Machine-learning estimates, not calculations

{"formula": "P6/mmm TaB2(10-12) on F-43m GaSb(110)", "xc": "ML-predicted r2SCAN+rVV10", "remark": "this method failed a lab check: work of separation", "work of separation [J/m²]": 1.81}
{"formula": "film of orthorhombic FeAl6 (001) on hexagonal GaS (0001)", "xc": "ML-predicted r2SCAN+rVV10", "remark": "this method failed a lab check: work of separation", "work of separation [J/m²]": 0.55}
{"formula": "film of face-centered cubic Ag (100) on orthorhombic BaZnF4 (010)", "xc": "ML-predicted r2SCAN+rVV10", "remark": "this method failed a lab check: work of separation", "work of separation [J/m²]": 0.46}
{"formula": "film of δ-Ni2Si (101) on chalcopyrite-type CuPN2 (100)", "xc": "ML-predicted r2SCAN+rVV10", "remark": "this method failed a lab check: work of separation", "work of separation [J/m²]": 2.99}
{"formula": "film of hexagonal MgB2 (10-11) on orthorhombic SnS (100)", "xc": "ML-predicted r2SCAN+rVV10", "remark": "this method failed a lab check: work of separation", "work of separation [J/m²]": 0.94}
{"formula": "film of orthorhombic SrSn (010) on monoclinic NbAs2 (20-1)", "xc": "ML-predicted r2SCAN+rVV10", "work of separation [J/m²]": 1.33}
{"formula": "film of tetragonal Ba2HfS4 (001) on SiO2 (100) [I-42d]", "xc": "ML-predicted r2SCAN+rVV10", "work of separation [J/m²]": 1.66}
{"formula": "film of cubic TiCoSb (110) on cubic NaCl (100)", "xc": "ML-predicted r2SCAN+rVV10", "work of separation [J/m²]": 0.43}
{"formula": "Pm-3m ScPt3(110) on Fm-3m Pt(110)", "xc": "ML-predicted r2SCAN+rVV10", "work of separation [J/m²]": 5.23}
{"formula": "film of α-Mg3Sb2 (10-11) on orthorhombic Bi2TeO6 (110)", "xc": "ML-predicted r2SCAN+rVV10", "work of separation [J/m²]": 1.65}
{"formula": "film of orthorhombic Ru2Si (010) on rhombohedral B6As (10-11)", "xc": "ML-predicted r2SCAN+rVV10", "remark": "this method failed a lab check: work of separation", "work of separation [J/m²]": 3.66}
{"formula": "film of bcc Cs (100) on cubic CoGa (110)", "xc": "ML-predicted r2SCAN+rVV10", "work of separation [J/m²]": 0.78}
{"formula": "film of rock-salt HgPo (100) on cubic BaTe (100)", "xc": "ML-predicted r2SCAN+rVV10", "remark": "this method failed a lab check: work of separation", "work of separation [J/m²]": 0.56}
{"formula": "film of orthorhombic Pd2B (010) on hexagonal Nb2AlC (10-10)", "xc": "ML-predicted r2SCAN+rVV10", "work of separation [J/m²]": 3.23}
{"formula": "film of trigonal Ni2In3 (0001) on rhombohedral MoS2 (0001)", "xc": "ML-predicted r2SCAN+rVV10", "remark": "this method failed a lab check: work of separation", "work of separation [J/m²]": 0.5}
{"formula": "film of cubic LiBr (100) on SiO2 (001) [P41212]", "xc": "ML-predicted r2SCAN+rVV10", "work of separation [J/m²]": 1.07}
{"formula": "film of pyrite-type PdSb2 (111) on rhombohedral Bi (0001)", "xc": "ML-predicted r2SCAN+rVV10", "work of separation [J/m²]": 1.18}
{"formula": "film of hexagonal Ta2GaC (0001) on hcp Lu (10-10)", "xc": "ML-predicted r2SCAN+rVV10", "work of separation [J/m²]": 4.04}
{"formula": "film of pyrite-type CuS2 (110) on β-W (110)", "xc": "ML-predicted r2SCAN+rVV10", "work of separation [J/m²]": 4.42}
{"formula": "film of β-Ta2N (10-10) on CsCl-type TbZn (110)", "xc": "ML-predicted r2SCAN+rVV10", "work of separation [J/m²]": 3.16}
{"formula": "film of cubic ZrN (100) on fcc Pb (100)", "xc": "ML-predicted r2SCAN+rVV10", "work of separation [J/m²]": 1.16}
{"formula": "Fm-3m Pb(100) on I-42d ZnSnP2(110)", "xc": "ML-predicted r2SCAN+rVV10", "remark": "this method failed a lab check: work of separation", "work of separation [J/m²]": 0.82}
{"formula": "film of cubic CsCl (110) on orthorhombic CaZrO3 (010)", "xc": "ML-predicted r2SCAN+rVV10", "work of separation [J/m²]": 0.47}
{"formula": "P4/nmm AgLaOS(001) on Fd-3m Ge(111)", "xc": "ML-predicted r2SCAN+rVV10", "work of separation [J/m²]": 1.17}